| Formula | Space group | System | Method | Remark | Result |
|---|---|---|---|---|---|
| NdGaGe2O7 | No. 2 | - | ML-DFT-r2SCAN | - | bulk modulus 144 GPa |
| film of Ti5Sn3 on 6H-SiC(0001) | - | - | ML-DFT-r2SCAN | - | interface energy 1.45 J/m² |
| Li2La9Ti3C24 | No. 187 | - | ML-DFT-r2SCAN | - | bulk modulus 120 GPa |
| Np2O2I5 | C2/m | - | ML-r2SCAN+U | - | energy of formation -1.73 eV/atom |
| P impurity in Ni at T = 450 K | - | - | ML-DFT-r2SCAN | - | free energy of segregation to grain boundaries -1.07 eV |
| Li2Ca3Sn2Te2Se2S2 | C2/c | - | ML-r2SCAN+rVV10 | - | static permittivity 38.1 |
| Hf2SiO6 | No. 13 | (110) slab | an ML model of the study of adsorption in HSE06+D4 (starting from r2SCAN's structures) | - | adsorption energy of CO by HSE06+D4 -0.48 eV |
| Ce(111) on top of corundum-type Al2O3(11−20) | - | - | ML-r2SCAN+rVV10 | this method failed a lab check | work of separation 1.94 J/m² |
| Ag2MgGeSeS3 | No. 8 | - | ML-DFT-r2SCAN | - | mean lattice thermal conductivity with one isotope of each element at 300 K by the Boltzmann equation in r2SCAN 0.83 W/(m K) |
| FrCs2Cu3P2 | No. 166 | - | ML-DFT-HSE06 | - | predicted band gap 1.91 eV |
| C21H19P | No. 1 | - | ML-DFT-r2SCAN | - | predicted band gap 3.42 eV |
| Si0.25Ge0.75/Si0.59375Ge0.40625 on Ge0.9Sn0.1(110) | - | - | ML-HSE06+SOC | this method failed a lab check | electron barrier from the first layer into the second -0.12 eV |
| MnTe (manganese(II) telluride) | No. 67 | - | ML-r2SCAN+rVV10 | without LO-TO splitting | top optical phonon 202 cm-1 |
| BiAlO3 | R-3c | (10-14) surface | ML-r2SCAN+rVV10 | - | ionization energy 6.11 eV |
| In0.3125Ga0.6875P/In0.375Al0.625As0.5Sb0.5 on GaAs(001) | - | - | ML-HSE06+SOC | this method failed a lab check | hole barrier from the first layer into the second -0.93 eV |
| ZnSe0.6875Te0.3125/InAs on GaSb(001) | - | - | ML-HSE06+SOC | this method failed a lab check | hole barrier from the first layer into the second -0.27 eV |
| Na(NH3)I | No. 11 | - | ML-r2SCAN+rVV10 | - | hole mass 2.24 m_e |
| Co3Si2 | No. 164 | (10-12) slab | ML-DFT (LDA) | - | surface energy 2.47 J/m2 |
| K4Ba10CuNb15O50 | No. 10 | - | ML-DFT-r2SCAN | - | predicted band gap 0.71 eV |
| Rh4Al13 | No. 12 | - | ML-DFT-r2SCAN | - | shear modulus 70 GPa |
| RhNbO4 | P2/c | neutral Nb vacancy, Nb-rich | ML-DFT-r2SCAN | - | defect formation energy 11.59 eV |
| MnCo2Zn2Al5 | No. 166 | - | ML-DFT-r2SCAN | - | shear modulus 68 GPa |
| PrNiRhAs2 | No. 129 | (112) slab | ML-DFT-r2SCAN | - | adsorption energy of CO by r2SCAN -1.70 eV |
| CsLu2CuS4 | No. 63 | - | ML-DD-r2SCANH with spin-orbit coupling | - | predicted band gap 2.33 eV |
| glassy BZrSiOxNy (B:Zr:Si = 76:18:6, O:N = 68:32) | - | - | ML-r2SCAN with HSE06's shift | a learned potential made the glass; this method failed a lab check | predicted Tauc gap 4.27 eV |
| glassy Si0.49B0.36Al0.15O1.745 | - | - | ML-DFT-r2SCAN | a learned potential made the glass | static dielectric constant 3.98 |
| SiO2/HfO2 (amorphous, oxide dipole layer with Ba/Sc = 75/25) | - | - | ML-DFT-r2SCAN | a learned potential made the glass; this method failed a lab check; the HfO2 is largely crystalline | threshold shift -1.135 V |
| glassy La0.64Ti0.19Nb0.17O1.765 | - | - | ML-r2SCAN with HSE06's shift | a learned potential made the glass; this method failed a lab check | predicted Tauc gap 4.63 eV |
| ZnF2(110) [P42/mnm] on SiO2(10-11) [P3221], lattice match 3 | - | - | ML-r2SCAN+rVV10 with HSE06 band edges | - | valence offset (film less substrate) -0.46 eV |
| HgSr3F8 | No. 221 | at T = 300 K | ML-DFT-r2SCAN | - | isotopically pure lattice thermal conductivity 3.8 W/(m K) |
| glassy Sn0.47Zn0.37W0.16O1.79 | - | - | ML-r2SCAN+rVV10 | a learned potential made the glass | Young's modulus 100 GPa |
| Mo(110) on top of BaO-terminated BaSnO3(001) | - | - | ML-r2SCAN+rVV10 | this method failed a lab check | work of separation 0.95 J/m² |